Estimated by a model fitted to DFT

formula & functional & remark & result \\
\hline
tetragonal In(110)/tetragonal AgTaF6(001) & ML-predicted r2SCAN+rVV10 & this method failed a lab check: work of separation & work of separation (WoS) 0.75 J/m^2 \\
orthorhombic Sr3SiO(100)/cubic CuI(110) & ML-predicted r2SCAN+rVV10 & - & work of separation (WoS) 0.57 J/m^2 \\
cubic NdHg(100)/cubic ZrC(100) & ML-predicted r2SCAN+rVV10 & - & work of separation (WoS) 2.18 J/m^2 \\
trigonal PdTe2(0001)/cubic CoAl(110) & ML-predicted r2SCAN+rVV10 & - & work of separation (WoS) 1.76 J/m^2 \\
cubic Rh2P(111)/triclinic Mg2V2O7(001) & ML-predicted r2SCAN+rVV10 & this method failed a lab check: work of separation & work of separation (WoS) 1.04 J/m^2 \\
orthorhombic BaAg2(011)/cubic PrB6(111) & ML-predicted r2SCAN+rVV10 & - & work of separation (WoS) 1.07 J/m^2 \\
P-3m1 MgBe2N2(10-11) on Fm-3m NaBr(100) & ML-predicted r2SCAN+rVV10 & - & work of separation (WoS) 0.3 J/m^2 \\
hexagonal SrCuAs(0001)/trigonal CaMg2As2(0001) & ML-predicted r2SCAN+rVV10 & - & work of separation (WoS) 1.19 J/m^2 \\
cubic Yb(111)/rhombohedral YOF(0001) & ML-predicted r2SCAN+rVV10 & this method failed a lab check: work of separation & work of separation (WoS) 0.85 J/m^2 \\
hexagonal Mo2GaC(0001)/orthorhombic PrScO3(100) & ML-predicted r2SCAN+rVV10 & this method failed a lab check: work of separation & work of separation (WoS) 2.24 J/m^2 \\
orthorhombic Y4C5(010)/TiSi2(001) [Fddd] & ML-predicted r2SCAN+rVV10 & - & work of separation (WoS) 2.54 J/m^2 \\
Au(001) on SnO2(101) (rutile structure) & ML-predicted r2SCAN+rVV10 & this method failed a lab check: a work of adhesion's change between two substrates & interfacial cleavage energy 1.14 J/m^2 \\
P63/mmc Ti(0001) on Fd-3m Mg2GeO4(111) & ML-predicted r2SCAN+rVV10 & this method failed a lab check: work of separation & work of separation (WoS) 4.76 J/m^2 \\
tetragonal Ni2B(211)/cubic Nb3Pt(100) & ML-predicted r2SCAN+rVV10 & - & work of separation (WoS) 4.55 J/m^2 \\
tetragonal Nb3Si2(100)/trigonal Zr5Te6(11-20) & ML-predicted r2SCAN+rVV10 & - & work of separation (WoS) 2.76 J/m^2 \\
tetragonal Sn(100)/cubic InTe(111) & ML-predicted r2SCAN+rVV10 & - & work of separation (WoS) 0.78 J/m^2 \\
hexagonal Ti2AlN(0001)/cubic YbIn(110) & ML-predicted r2SCAN+rVV10 & - & work of separation (WoS) 3.17 J/m^2 \\
tetragonal Ag2BaGeS4(100)/monoclinic PrNbO4(22-1) & ML-predicted r2SCAN+rVV10 & - & work of separation (WoS) 0.91 J/m^2 \\
cubic LaRh2(111)/cubic Si(100) & ML-predicted r2SCAN+rVV10 & this method failed a lab check: work of separation & work of separation (WoS) 3.34 J/m^2 \\
orthorhombic TaB(010)/tetragonal NbTe4(100) & ML-predicted r2SCAN+rVV10 & - & work of separation (WoS) 2.54 J/m^2 \\
Pm-3m AuZn(110) on P42/mmc PtS(101) & ML-predicted r2SCAN+rVV10 & this method failed a lab check: work of separation & work of separation (WoS) 1.67 J/m^2 \\
cubic Mo(100)/cubic Ba3SnO(111) & ML-predicted r2SCAN+rVV10 & - & work of separation (WoS) 2 J/m^2 \\
I4/mmm TiGa3(112) on P42/mnm TaO2(110) & ML-predicted r2SCAN+rVV10 & - & work of separation (WoS) 1.5 J/m^2 \\
hexagonal Cr2AlC(0001)/cubic ZnRh2O4(100) & ML-predicted r2SCAN+rVV10 & this method failed a lab check: work of separation & work of separation (WoS) 4.62 J/m^2 \\